Learned estimates of DFT results for materials that may not exist.

Crystal & Space group & Functional & Remark & Result \\
\hline
HfSr on amorphous HfO2 & - & ML-DFT-r2SCAN & a learned potential made the glass; this method failed a lab check & EWF 3.26 eV \\
cubic ZnS (110) on fluorite-type PrH2 (111) & - & ML-r²SCAN+rVV10 & this method failed a lab check & work of separation W_sep 1.30 J m⁻² \\
Pb2PtIrO7 & Imma & ML-DFT-r2SCAN & - & B_0 171 GPa \\
In2O6Ru & P212121, #19 & ML-DFT-r2SCAN & - & estimated VBM–CBM gap 0.17 eV \\